{"compound": "OsTi/a-Al₂O₃", "method": "ML-DFT-r2SCAN", "remark": "a learned potential made the glass", "ideal work of separation with unrelaxed surfaces [J/m2]": 3.05}
{"compound": "As2Se9", "space_group": "P-1", "method": "ML-r2SCAN+rVV10", "formation enthalpy [eV/atom]": -0.02}
{"compound": "Au₂NaPSe₄", "space_group": "I-4", "method": "ML-DFT-r2SCAN", "static dielectric constant κ": 13.0}
{"compound": "BL Sn₃AsSe₄I", "method": "ML-r2SCAN+rVV10", "remark": "this method failed a lab check", "separation energy per unit area [J/m2]": 0.284}